# Output of a DFT surrogate (not calculations)

## KNa₂Be₆B₉O₂₁ in Pmn2₁, no. 31
ML-DFT (r2SCAN) results
hole mass: 10.2 m_0

## Al2In6Ag8TeSe12S3 in P-1
ML-r2SCAN, averaged at 300 K, over all directions results
average effective mass of holes: 1.34 m_0

## La3YFe2Te8 in P-1
ML-r2SCAN+rVV10 results
hole mass: 2.69 m_0

## Ca₂SnS₃ in P3̄m1, no. 164
ML-DFT (r2SCAN) results
hole mass: 0.57 m_0